Approximate values from a learned model for possibly hypothetical materials (not first-principles results).

According to ML-r2SCAN+rVV10 with HSE06 band edges, 1L PdS₂ on a TiSe₂ electrode (remark: this method failed a lab check) has an electron injection barrier of 1.34 eV.
At the ML-r2SCAN level, YMg9Cu2 [I41/amd] shows a free-carrier plasma frequency of 3.37 eV.
According to ML-r2SCAN, Y2PtCu3 [Pmm2] has an estimated energy gap of 0.00 eV.
According to ML-r2SCAN, Na₂PdO₂ [Immm, no. 71] (at a temperature of 300 K) has a lattice contribution to thermal conductivity in the isotopically pure limit of 17.5 W m-1 K-1.
At the ML-r2SCAN+rVV10 level, amorphous (P₂O₅)₀.₂₇₄(TiO₂)₀.₃₀₆(HfO₂)₀.₃₀₆(SiO₂)₀.₁₁₅ (remark: a learned potential made the glass) shows a per-atom formation energy of -2.99 eV per atom.
According to ML-r2SCAN, BeGeP₂ [Pna2₁, no. 33] has an incompressibility of 90 GPa.
At the ML-r2SCAN+rVV10 level, monolayer PtSe2 on TiN(110) shows a work of separation without relaxation of 1.72 J m-2.
At the ML-r2SCAN level, nickel ditelluride (NiTe₂) [Pa-3, no. 205] shows an average linear thermal expansion coefficient at 300 K of 13.7 ppm/K.
At the ML-r2SCAN level, Y₂Ta₂AlZn₂O₁₁ [P-1, no. 2] (remark: without LO-TO splitting) shows a top zone-centre optical mode of 813 cm⁻¹.
According to ML-r2SCAN, Ag and Cd on each other's sites in Ag2CdGeS4 [Pmn21] (charge: 0) has a formation energy of a close antisite pair of 0.21 eV.
At the ML-r2SCAN level, a dilute Cr solute in rhodium metal (Rh) shows an enthalpy of solution from the pure element of -0.57 eV.
At the ML-HSEsol level, LaSc₃Si₃ [R3c, no. 161] shows an estimated energy gap of 0.00 eV.
At the ML-r2SCAN+D3 level, amorphous Sb₂₉Te₇₁ (at.%) (remark: a learned potential made the glass) shows a ΔE_form of 0.02 eV per atom.
According to ML-r2SCAN, amorphous Si53Sc26Sr21 oxide (remark: a learned potential made the glass) has a static dielectric constant ε0 of 9.0.
According to ML-HSE06, KCaAlF₆ [P2/c, no. 13] has a high-frequency dielectric constant of 1.92.
At the ML-r2SCAN+rVV10 level, Cs2TcO3F3 [P63mc] shows a G-modulus of 12.4 GPa.
At the ML-r2SCAN with HSE06 band edges level, LaTe on diamond(110) (remark: this method failed a lab check) shows an electron injection barrier of 3.92 eV.
At the ML-r2SCAN+rVV10 level, a dilute Ru solute in bismuth (Bi) [R-3m, no. 166] shows an enthalpy of solution from the pure element of 2.42 eV.
At the ML-r2SCAN+rVV10 with HSE06 band edges level, the SiGe (110)/SiSe₂ (010) interface shows a valence-band offset (film minus the substrate) of 1.60 eV.
At the ML-r2SCAN level, amorphous Si86Ta14 oxynitride with 8% N (remark: a learned potential made the glass) shows a ΔE_form of -2.72 eV per atom.
At the ML-r2SCAN+rVV10 level, 1L HfSe₂ on a TiSe₂ electrode shows a work of separation without relaxation of 0.25 J m-2.
At the ML-r2SCAN+rVV10 level, Fr2ThSnTe7Se6 [P1] shows a me* of 0.79 m_e.
According to ML-r2SCAN, Na₃PbGe₂(CN₂)₆ [P-31m, no. 162] has an incompressibility of 56 GPa.
According to an ML model of a dielectric-dependent hybrid + SOC, the interface of Ca₀.₅Pb₀.₅HfO₃ with PbSnO₃ (substrate: CaSnO₃(001)) (remark: this method failed a lab check) has a valence-band offset (first layer minus the second layer) of 0.57 eV.
At the ML-RPBE level, the (114) surface of Ni₃Al₁₃ [P4/mmm, no. 123] shows a CO adsorption energy using the revised PBE functional of Hammer, Hansen and Nørskov of -1.09 eV.
According to ML-r2SCAN+rVV10, the (0001) surface of SiP₇Ir₆ [P-6m2, no. 187] has a surface formation energy of 1.40 J m-2.
According to ML-r2SCAN, amorphous SiO2/HfO2 with an oxide layer of 50% Ac and 50% Al (remark: a learned potential made the glass; this method failed a lab check; the HfO2 is largely crystalline) has a Vth shift of -0.337 V.
At the ML model of a dielectric-dependent hybrid + SOC level, the interface of Ba₀.₅Sr₀.₅ZrO₃ with CaZrO₃ (substrate: Ca₀.₅Pb₀.₅Zr₀.₅Ge₀.₅O₃(001)) (remark: this method failed a lab check) shows a valence-band offset (first layer minus the second layer) of -0.02 eV.
According to ML-r2SCAN+rVV10, K₂LiCdCl₅ [Cmc2₁, no. 36] has a me* of 0.57 m_e.
At the ML-r2SCAN+rVV10 with HSE06 band edges level, the Pb (111)/Ta₃N₅ (110) (pseudobrookite structure) interface shows an electron injection barrier of 0.28 eV.
According to ML-r2SCAN+rVV10, Fm-3m MgS(100) on P63/mmc Li3As(0001) (remark: this method failed a lab check) has a work of separation of 0.57 J m-2.
At the ML-r2SCAN+rVV10 level, the Ni (001)/Sn-terminated Ti₂SnC (0001) (211 MAX structure) interface (remark: this method failed a lab check) shows a work of separation of 3.57 J m-2.